Formula, Space group, Functional, Remark, Result
NiSb2 on AlN(000-1), -, ML-r2SCAN with HSE06 band edges, this method failed a lab check, Schottky barrier Φp 2.62 eV
Rb2AtIF4, Pmc21, ML-r2SCAN, -, non-SOC r2SCAN band gap 2.48 eV
orthorhombic PdNb₂F₁₂, Pbca, ML-r2SCAN+rVV10, -, vibrational free energy at 1000 K -291 meV per atom
tetragonal PbZrO₄, I4₁/a, ML-r2SCAN, -, polaron binding energy E_pol (electron) 92 meV
hexagonal LiVI₃, P6₃/mmc, ML-r2SCAN+U+rVV10, -, mh* (ab plane) 5.0 m₀
PtS(101) deposited on HfSiO₄(100), -, ML-r2SCAN+rVV10, -, potential step due to the interface dipole 0.27 eV
monoclinic Rb₄Na₂Si₆O₁₅, C2/c, ML-r2SCAN + spin-orbit coupling, -, linear-in-k valence-band spin-splitting parameter 0.0000 eV Å
tetragonal HfMgMnZnPt₅Rh, I4̄m2, ML-r2SCAN, -, reflectance at 633 nm 57.3 %
monoclinic PdAs₂ (palladium diarsenide), C2/c, ML-r2SCAN, -, reflectance at 650 nm 49.9 %
monoclinic Ba₃Pd₄Pt₂, C2/m, ML-r2SCAN, -, elastic modulus c44 27.0 GPa
CaFe(SeO4)2, C2/m, ML-r2SCAN+U shifted to the HSE06 gap, -, long-wavelength Δn 0.049
TiSi(210) deposited on LaSe(100), -, ML-r2SCAN+rVV10, -, V_CPD 2.13 eV